pretty sure the ML-estimated θ_D of O3Bi7 is 151 K
Chapter 3 focuses on Gd0.2Er0.8 intermetallic, with an ML-estimated Debye temperature of 210 K.